Estimated by a model fitted to DFT

ML-predicted r2SCAN+rVV10 gives a Pt3Te4(0001) [R-3m]/SrCN2(01-12) [R-3m] junction (remark: this method failed a lab check: work of separation) a work of separation of 0.3 J/m².

ML-predicted r2SCAN+rVV10 predicts that a PaAs(100) [Fm-3m]/BaPd(010) [Cmcm] junction has a work of separation of 0.8 J/m².

ML-predicted r2SCAN+rVV10 gives R-3m Bi2Te2S(0001) on P-3m1 MgBr2(0001) a work of separation of 0.2 J/m².

ML-predicted r2SCAN+rVV10 gives the Co(0001)–YB-terminated YB2(11−21) (aluminium diboride structure) interface (remark: this method has passed no lab check, and failed one on pairs that react) a work of separation of 3.9 J/m².

ML-predicted r2SCAN+rVV10 gives a TiAl(001) [P4/mmm]/ZnGa2O4(100) [Fd-3m] junction (remark: this method failed a lab check: work of separation) a work of separation of 4.3 J/m².

ML-predicted r2SCAN+rVV10 gives a CoSi(100) [P213]/Ba2ZnSb2(010) [Ibam] junction (remark: this method failed a lab check: work of separation) a work of separation of 1.1 J/m².

ML-predicted r2SCAN+rVV10 predicts that a V2GaC(0001) [P63/mmc]/MgBe2N2(0001) [P-3m1] junction (remark: this method failed a lab check: work of separation) has a work of separation of 3.9 J/m².

ML-predicted r2SCAN+rVV10 gives Au(001) on Nb-ended NbB2(0001) (aluminium diboride structure) (remark: this method has passed no lab check, and failed one on pairs that react) a work of separation of 4.3 J/m².

ML-predicted r2SCAN+rVV10 predicts that a Mo5Si3(100) [I4/mcm]/CrB(021) [Cmcm] junction has a work of separation of 5.9 J/m².

ML-predicted r2SCAN+rVV10 predicts that a GaN(110) [F-43m]/ZnTiO3(10-14) [R-3] junction has a work of separation of 1 J/m².

ML-predicted r2SCAN+rVV10 gives a Ti4O5(001) [I4/m]/RuAl(110) [Pm-3m] junction a work of separation of 3.3 J/m².

ML-predicted r2SCAN+rVV10 predicts that Cmcm HfGe2(010) on R-3c LaCuO3(10-14) has a work of separation of 4 J/m².

ML-predicted r2SCAN+rVV10 predicts that a RuSb2(010) [Pnnm]/SiC(100) [F-43m] junction has a work of separation of 2.9 J/m².

ML-predicted r2SCAN+rVV10 predicts that I4/mcm Mo2B(101) on P63/m Si3N4(10-10) (remark: this method failed a lab check: work of separation) has a work of separation of 3.2 J/m².

ML-predicted r2SCAN+rVV10 predicts that a Mo3Ge(111) [Pm-3n]/B6P(0001) [R-3m] junction (remark: this method failed a lab check: work of separation) has a work of separation of 3.7 J/m².

ML-predicted r2SCAN+rVV10 gives an Y2BiO2(001) [I4/mmm]/La2TiO5(100) [Pnma] junction (remark: this method failed a lab check: work of separation) a work of separation of 1.8 J/m².